Every entry in this file is a machine-learned estimate of what the listed functional would return, not a calculated or measured result. Some random noise has been added.

As for the N-Co pair (N(i)–Co(i)) in rutile O2Ti, the pairing energy (positive if bound) for neutral defects with ML-estimated HSE06 hybrid DFT comes out at 3.5 eV.
The value we adopt for the ML-estimated HSE06 hybrid DFT E_b for neutral defects (energy released on pairing) of In-site B neighboring Ta in an interstitial position in CuAu-I ordered In0.5Ga0.5As (an ordered alloy) is 1.23 eV.
Q: What is the ML-estimated HSE06 hybrid DFT binding energy Eb (positive means attraction) for neutral pair from neutral constituents for the Cl_As-Se_As associate in cubic boron arsenide (F-43m)? A: about 0.8 eV.
Question: For As on Te's site next to interstitial C in zinc-blende CdTe (F-43m), what is the binding energy (neutral defects, positive = bound) in ML-estimated HSE06 hybrid DFT? Answer: 1.72 eV.
System: a defect pair in monolayer WSe2 with the Fe adatom next to one Co atom adsorbed on the sheet; functional: ML-estimated HSE06 hybrid DFT; pair binding energy (neutral charge states, negative if unbound): 1.1 eV.
For reference, the ML-estimated HSE06 hybrid DFT complex binding energy (neutral defects, positive means attraction) for Te_As-N_As in AlAs (aluminum arsenide) is about 0.9 eV.
The entry for a calcium atom occupying an aluminum lattice site complexed with sulfur in an interstitial position in theta-Al2O3 records the ML-estimated HSE06 hybrid DFT binding energy Eb for neutral defects (positive means attraction) as 1.6 eV.
Applied to an In monovacancy paired with Ni at an interstitial site (V_In–Ni_i) in CuAu-I ordered In0.5Ga0.5As (an ordered alloy), ML-estimated HSE06 hybrid DFT gives the pair binding energy for neutral pair from neutral constituents (energy released on pairing) as 2.3 eV.
For a complex of Au substituting for Mo and C substituting for Mo at nearest-neighbour separation in monolayer MoS2, ML-estimated HSE06 hybrid DFT gives the pair binding strength (energy by which the neutral pair lies below its separate neutral constituents) as 1.2 eV.
In this work, the pairing energy (positive = bound) for neutral defects for a vacancy of Hf next to Cu on Si's site in HfSiO4 (I41/amd) at the ML-estimated HSE06 hybrid DFT level is 0.6 eV.
The ML-estimated HSE06 hybrid DFT binding energy Eb for neutral pair from neutral constituents (energy released on pairing) for a pair made of Pd in an interstitial position and vanadium in an interstitial position in GaP is 1.2 eV.
Next is Sr_{Al}–Agᵢ in wurtzite AlN, where ML-estimated HSE06 hybrid DFT puts the binding energy (positive if they attract) (between neutral defects) at 4.9 eV.
For Ga on Zn's site next to interstitial Co in ZnTe (F-43m), the binding energy (positive if they attract) (between neutral defects) at the ML-estimated HSE06 hybrid DFT level of theory is 1.08 eV.
